Compound & Symmetry & Method & Reflectivity (633 nm) [%] \\
\hline
LaInSi$_3$Ir$_2$Ru & C2/m & ML-r²SCAN & 47 \\